| Crystal | Space group | System | Functional | Remark | Result |
|---|---|---|---|---|---|
| magnesium aluminate | Fd-3m, #227 | terbium replacing aluminum, in the growth that favours it most | ML-r2SCAN with HSE06 band edges | further charges may be stable | formation energy with Fermi level in mid gap 2.13 eV |
| Fe4SnBi | P-62m, #189 | - | ML-r²SCAN | - | bulk modulus 82 GPa |
| BGa7N8 | Cm, #8 | - | ML-r²SCAN | - | mean electron mass 0.240 m_e |
| K3Sc3TiS8 | R-3m, #166 | neodymium replacing potassium | ML-r2SCAN+rVV10 with HSE06 band edges | further charges may be stable; 4f levels left out | transition level above valence band (0/-1) 2.10 eV |
| β-(AlxGa1−x)2O3 (x = 0.625)/β-(AlxGa1−x)2O3 (x = 0.75) heterojunction, pseudomorphic on β-Al0.75In0.25GaO3(010) | - | - | an ML model of a dielectric-dependent hybrid+SOC | this method failed a lab check | electron barrier from the first layer into the second 0.18 eV |
| ZrNb2N | P4/nmm, #129 | - | ML-r²SCAN | - | shear modulus 63 GPa |
| amorphous Pt78W16Ca6 oxynitride with 7% N | - | - | ML-r²SCAN | a learned potential made the glass | static dielectric constant 13.9 |
| MnRu2 | P4/mmm, #123 | - | ML-r²SCAN | - | phonon-limited resistivity at 300 K 18.5 μΩ cm |